Properties predicted by machine learning for possibly hypothetical materials:

When Cs2Sc5Al4Zn3Ga6 (21-30) (No. 194) is calculated with ML-DFT-r2SCAN, the WF is 3.3 eV.
We ran ML-DFT-r2SCAN on Dy2HoCo3Cu12P9 (No. 12) and found that its formation energy per atom is -0.6 eV per atom.
When monolayer SnO on Mg(10-10) is calculated with ML-r²SCAN+rVV10 with HSE06 band edges (remark: this method failed a lab check), the n-type Schottky barrier height is 1.5 eV.
We ran ML-DFT-r2SCAN on Ho15Te4As3S18 (R3m) and found that its formation energy per atom is -2.1 eV per atom.
We ran ML-r²SCAN+rVV10 with HSE06 band edges on N on the Se site in Cd3SeS2 (No. 43) (in the growth that favours it most) (remark: further charges may be stable) and found that its defect formation enthalpy with the Fermi energy at midgap is 3.1 eV.
We ran ML-DFT-r2SCAN on MnGa2Si2Ru3 (No. 146) and found that its formation energy per atom is -0.4 eV per atom.
We ran ML-r²SCAN+rVV10 on amorphous C63H21Si16 at 1.926 g/cm³ (remark: a learned potential made the glass) and found that its E_form is 0.3 eV per atom.
We ran ML-DFT-HSE06 on Al2SiTe (101) (No. 122) (from the bulk band edges) and found that its ionization potential (IP) is 5.1 eV.
We ran ML-r²SCAN+U on Sr2Fe(BO3)2 (No. 8) (remark: without LO-TO splitting) and found that its ω_max(Γ) is 1272 cm-1.
We ran ML-r²SCAN+rVV10 on In (101) in contact with BaO-ended BaTiO3 (001) (remark: this method failed a lab check) and found that its W_sep is 0.6 J/m^2.
We ran ML-r²SCAN+rVV10 with HSE06 band edges on a film of cubic Mg2Sn (111) on rhombohedral CuAlO2 (01-12) and found that its valence band step from CuAlO2 to Mg2Sn is 2.7 eV.
We ran ML-r²SCAN+U on PdWO4 (No. 62) (remark: without LO-TO splitting) and found that its ω_max(Γ) is 983 cm-1.